| formula | symmetry | case | method | lattice thermal conductivity without isotope scattering [W/mK] |
|---|---|---|---|---|
| Al3ReO6 | P63/mcm, #193 | temp. 300 K | ML-r²SCAN | 22.3 |